Estimates for ideal, clean interfaces

film of W(100) [Im-3m] on TiIr₃(111) [Pm-3m] by surrogate r2SCAN+rVV10 -> work of interfacial separation 5.59 J/m^2